Predictions of a model fitted to DFT for materials that may not exist (not first-principles results):

According to ML-r2SCAN+rVV10, CsAu3S2 in P-3m1, no. 164 has an estimated band gap of 2.05 eV.
At the ML-r2SCAN+rVV10 level, Pb(111) on LiTaO3(10−10) (lithium niobate structure) (remark: this method failed a lab check) shows a work of separation of 0.35 J/m².
At the ML-r2SCAN on a learned potential's paths level, Al vacancy hopping in AlNbO4 in P2/c, no. 13 (ion charge: 3, path: the easiest) shows a migration barrier of 2.21 eV.
According to ML-r2SCAN+rVV10, amorphous Ni70Ti30 oxide (remark: a learned potential made the glass) has a Young's modulus of 115 GPa.